Sr₃Pt (space group Cmcm, orthorhombic), Pt diffusion via vacancies, path: the easiest | ML-r2SCAN+rVV10 on a learned potential's paths | diffusion barrier: 1.44 eV
Ti₂₁Te₂Mo₃P₁₄ (space group I4̄m2, tetragonal), Ti hopping between interstitial positions, path: the easiest | ML-r2SCAN+rVV10 on a learned potential's paths | diffusion barrier: 1.22 eV
Ca₂ZnN₂ (space group Ibam, orthorhombic), N hopping between interstitial positions, path: the easiest | ML-r2SCAN+rVV10 on a learned potential's paths | diffusion barrier: 1.20 eV
PdCu₂Be₆ (space group Imma, orthorhombic), Pd diffusion via vacancies, path: the easiest | ML-r2SCAN on a learned potential's paths | diffusion barrier: 2.56 eV
Ca5Rh2Au (space group I4/mcm), Ca migration by the interstitial mechanism, path: the easiest | ML-r2SCAN on a learned potential's paths | diffusion barrier: 0.14 eV
SnO₂ (tin(IV) oxide) (space group P4₂/mnm, tetragonal), O diffusion via vacancies, ion charge: -2, path: the easiest | ML-r2SCAN on a learned potential's paths | diffusion barrier: 1.41 eV
MgO (magnesium monoxide) (space group P6₃mc, hexagonal), O diffusion via vacancies, ion charge: -2, path: the easiest | ML-r2SCAN on a learned potential's paths | diffusion barrier: 1.74 eV
GeSi₂O₆ (space group P3₂, trigonal), Ge diffusion via vacancies, ion charge: 2, path: the easiest | ML-r2SCAN on a learned potential's paths | diffusion barrier: 1.68 eV
Ti₂CN (space group P4/mmm, tetragonal), N diffusion via vacancies, path: the easiest | ML-r2SCAN on a learned potential's paths | diffusion barrier: 4.22 eV
SrPtMn3 (space group P4/nmm), Mn migration by the interstitial mechanism, path: the easiest | ML-r2SCAN on a learned potential's paths | diffusion barrier: 0.61 eV
Sr₁₀MnNi₂O₁₄ (space group Immm, orthorhombic), O diffusion via vacancies, ion charge: -2, path: the easiest | ML-HSE06 on a learned potential's paths | diffusion barrier: 1.16 eV
Ga₃Bi (space group P6₃/mmc, hexagonal), Ga diffusion via vacancies, path: the easiest | ML-r2SCAN on a learned potential's paths | diffusion barrier: 0.21 eV
Ge₄SeO₃ (space group P1̄, triclinic), Ge diffusion via vacancies, ion charge: 2, path: the easiest | ML-HSE06 on a learned potential's paths | diffusion barrier: 0.77 eV
Ba₂MgUO₆ (space group P2₁/c, monoclinic), O diffusion via vacancies, ion charge: -2, path: the easiest | ML-HSE06 on a learned potential's paths | diffusion barrier: 0.69 eV
Y3O4 (space group Fd-3m), O migration by the vacancy mechanism, path: the easiest | ML-r2SCAN on a learned potential's paths | diffusion barrier: 1.77 eV
Sr3LaRhO6 (space group R-3c), Sr migration by the vacancy mechanism, charge: 2, path: the easiest | ML-HSE06 on a learned potential's paths | diffusion barrier: 1.52 eV
Mn₂PdS₄ (space group I4/mmm, tetragonal), S hopping between interstitial positions, path: the easiest | ML-r2SCAN+rVV10 on a learned potential's paths | diffusion barrier: 0.57 eV
CoRu (space group Pmma, orthorhombic), Co diffusion via vacancies, path: the easiest | ML-r2SCAN on a learned potential's paths | diffusion barrier: 1.51 eV
CaPd₂Si₂ (space group I4/mmm, tetragonal), Ca diffusion via vacancies, path: the easiest | ML-r2SCAN on a learned potential's paths | diffusion barrier: 3.24 eV
cubic thulium sesquioxide, O diffusion via vacancies, ion charge: -2, path: the easiest | ML-r2SCAN on a learned potential's paths | diffusion barrier: 1.07 eV
AgAlSe₂ (silver aluminium diselenide) (space group I4̄2d, tetragonal), Ag hopping between interstitial positions, ion charge: 1, path: the easiest | ML-HSE06 on a learned potential's paths | diffusion barrier: 0.05 eV
In₂Hf₂O₇ (space group Fd3̄m, cubic), In diffusion via vacancies, ion charge: 3, path: the easiest | ML-HSE06 on a learned potential's paths | diffusion barrier: 1.62 eV
YSc₃O₆ (space group Ia3̄, cubic), O diffusion via vacancies, ion charge: -2, path: the easiest | ML-r2SCAN on a learned potential's paths | diffusion barrier: 0.80 eV
ordered MgTe₀.₁₂₅Se₀.₈₇₅ (space group F4̄3m, cubic), Mg diffusion via vacancies, ion charge: 2, path: the easiest | ML-HSE06 on a learned potential's paths | diffusion barrier: 0.82 eV
Sc5GeS4 (space group I4/m), S migration by the vacancy mechanism, path: the easiest | ML-r2SCAN on a learned potential's paths | diffusion barrier: 2.82 eV
RbLiTi₃N₆ (space group P2₁/c, monoclinic), N diffusion via vacancies, path: the easiest | ML-r2SCAN on a learned potential's paths | diffusion barrier: 1.21 eV
Cu2V2O7 (space group C2/c), V migration by the interstitial mechanism, charge: 1, path: the easiest | ML-HSE06 on a learned potential's paths | diffusion barrier: 1.36 eV
Y₂Ta₂N₃ (space group C2/m, monoclinic), N hopping between interstitial positions, path: the easiest | ML-r2SCAN on a learned potential's paths | diffusion barrier: 1.19 eV
Na₄P₂Se₆ (space group Cmce, orthorhombic), Na diffusion via vacancies, ion charge: 1, path: the easiest | ML-HSE06 on a learned potential's paths | diffusion barrier: 0.41 eV
Ca₂RhSi (space group R3m, rhombohedral), Si hopping between interstitial positions, path: the easiest | ML-r2SCAN on a learned potential's paths | diffusion barrier: 0.75 eV
AgBe₂AlS₄ (space group I4̄2m, tetragonal), Ag diffusion via vacancies, ion charge: 1, path: the easiest | ML-HSE06 on a learned potential's paths | diffusion barrier: 1.03 eV
InBPbSe₄ (space group P2₁/c, monoclinic), B diffusion via vacancies, ion charge: 1, path: the easiest | ML-r2SCAN on a learned potential's paths | diffusion barrier: 1.16 eV